Surrogate-model predictions

Crystal; Symmetry; Case; Method; Remark; Result
fluorite-type cobalt disilicide; -; Co-vacancy-assisted migration of Co-site Se; surrogate DFT-r2SCAN; -; migration barrier 3.18 eV
cubic boron arsenide; F4̄3m, cubic; N incorporated on the As sublattice neighboring Si incorporated on the B sublattice (NAs–SiB); ML-predicted DFT-HSE06; shallow levels aren't counted; E(+/0) - E_VBM 0.91 eV
sapphire (alumina); -; Lu incorporated on the Al sublattice neighboring Sc incorporated on the Al sublattice (LuAl–ScAl); ML-DFT-HSE06; -; binding energy (isolated defects minus complex) for Lu_Al (q = 0) + Sc_Al (q = -2) -> (Lu_Al–Sc_Al) (q = -2) 0.9 eV
zinc-blende Si₀.₅Ge₀.₅; F4̄3m, cubic; C incorporated on the Si sublattice neighboring Fe in an interstitial position (C_Si–Feᵢ), an ordered alloy; ML-predicted DFT-HSE06; -; binding energy (isolated defects minus complex) for C_Si (q = 0) + Feᵢ (q = 0) -> (C_Si–Feᵢ) (q = 0) 0.07 eV
4H-SiC; P63mc; interstitial Na next to interstitial O; ML-DFT-HSE06; -; binding energy (isolated defects minus complex) for Naᵢ (q = +1) + Oᵢ (q = -2) -> (Naᵢ–Oᵢ) (q = -1) 1.44 eV
zinc-blende cadmium telluride; -; Be interstitial migration, 2+ charge state; surrogate DFT-r2SCAN; -; migration barrier 0.68 eV
wurtzite ZnO; P63mc; Sr on Zn's site next to interstitial H; estimated DFT-HSE06; -; binding energy (isolated defects minus complex) for Sr_Zn (q = 0) + Hᵢ (q = +1) -> (Sr_Zn–Hᵢ) (q = +1) 0.23 eV
α-quartz silica; -; As incorporated on the O sublattice neighboring Li in an interstitial position (As_O–Liᵢ); estimated DFT-HSE06; -; binding energy (isolated defects minus complex) for As_O (q = +2) + Liᵢ (q = +1) -> (As_O–Liᵢ) (q = +3) -0.99 eV
bixbyite yttrium oxide; -; B interstitial migration, 1+ charge state; ML-predicted DFT-r2SCAN; -; migration barrier 1.68 eV
α-quartz germanium dioxide; P3₁21, trigonal; Cu incorporated on the Ge sublattice neighboring Ga incorporated on the Ge sublattice (CuGe–GaGe); surrogate DFT-HSE06; -; binding energy (isolated defects minus complex) for Cu_Ge (q = 0) + Ga_Ge (q = 0) -> (Cu_Ge–Ga_Ge) (q = 0) 1.14 eV
β-silicon nitride; -; N-vacancy-assisted migration of N-site C, neutral charge state; ML-predicted DFT-r2SCAN; -; migration barrier 5.07 eV
AlN; P63mc; Pd migration by the interstitial mechanism, wurtzite, charge +2; surrogate DFT-r2SCAN; -; migration barrier 1.53 eV
Cu2O; Pn-3m; Ga on Cu's site next to Ta on Cu's site; surrogate DFT-HSE06; shallow levels aren't counted; E(2+/+) - E_VBM 1.19 eV
monoclinic HfO2; P21/c; K on Hf's site next to a vacancy of Hf; ML-estimated DFT-HSE06; -; binding energy (isolated defects minus complex) for K_Hf (q = -3) + V_Hf (q = 0) -> (K_Hf–V_Hf) (q = -3) 2.06 eV
IGZO (InGaZnO₄); P2/m, monoclinic; N incorporated on the O sublattice neighboring Sc incorporated on the Zn sublattice (NO–ScZn), an ordered alloy; surrogate DFT-HSE06; -; binding energy (isolated defects minus complex) for neutral defects 1.42 eV
carbon (C); Fd3̄m, cubic; substitutional B dopant neighboring Co in an interstitial position (B_C–Coᵢ); surrogate DFT-HSE06; shallow levels aren't counted; E_CBM - E(0/-) 0.16 eV